Surrogate-model predictions

According to estimated HSE06, the lutetium-zinc pair (Lu_Zn–Zn_i) in ZnSe has a binding energy of the complex (energy cost of separating the pair) for Lu_Zn[+] + Zn_i[0] -> (Lu_Zn-Zn_i)[+] of 0.35 eV. According to surrogate HSE06, the oxygen-fluorine pair (O_Zr–F_i) in m-ZrO2 has a binding energy of the complex (energy cost of separating the pair) for neutral pair from neutral constituents of 1.53 eV. At the ML-estimated HSE06 level, the nitrogen-phosphorus pair (N_O–P_O) in monoclinic HfO2 [P21/c] shows a binding energy of the complex (energy cost of separating the pair) for EF at midgap of 0.83 eV. According to ML-estimated HSE06, the chlorine-hydrogen pair (Cl_i–H_i) in alpha-Al2O3 has a binding energy of the complex (energy cost of separating the pair) for Cl_i[+] + H_i[+] -> (Cl_i-H_i)[2+] of 0.27 eV. At the ML-predicted HSE06 level, the silver-germanium pair (Ag_C–Ge_Si) in 4H-SiC [P63mc] shows a binding energy of the complex (energy cost of separating the pair) for Ag_C[-] + Ge_Si[0] -> (Ag_C-Ge_Si)[-] of 0.21 eV. At the ML-HSE06 level, the iron-lithium pair (Fe_Al–Li_i) in AlN shows a binding energy of the complex (energy cost of separating the pair) for Fe_Al[-] + Li_i[+] -> (Fe_Al-Li_i)[0] of 1.08 eV. At the ML-estimated HSE06 level, Hf on Ga's site next to Y on Ga's site in wurtzite GaN [P63mc] shows a binding energy of the complex (energy cost of separating the pair) for EF at the CBM of 0.07 eV. At the ML-predicted HSE06 level, P on Si's site next to interstitial Ni in diamond cubic Si [Fd-3m] shows a binding energy of the complex (energy cost of separating the pair) for EF at the VBM of -0.08 eV. At the surrogate HSE06 level, the nitrogen-zirconium pair (N_O–Zr_Ga) in InGaZnO4 [P2/m] (compositionally ordered alloy) shows a binding energy of the complex (energy cost of separating the pair) for neutral pair from neutral constituents of 1.43 eV. At the ML-HSE06 level, Fe on B's site next to Si on N's site in h-BN [P63/mmc] shows a binding energy of the complex (energy cost of separating the pair) for Fe_B[+] + Si_N[2+] -> (Fe_B-Si_N)[3+] of 2.74 eV. At the surrogate HSE06 level, a pair made of substitutional vanadium on the germanium site and a germanium vacancy defect in zincblende Si0.5Ge0.5 (compositionally ordered alloy) shows a binding energy of the complex (energy cost of separating the pair) for EF at midgap of 0.8 eV. At the estimated HSE06 level, Fe on Ti's site next to interstitial N in rutile TiO2 [P42/mnm] shows a binding energy of the complex (energy cost of separating the pair) for Fe_Ti[0] + N_i[2+] -> (Fe_Ti-N_i)[2+] of 0.35 eV.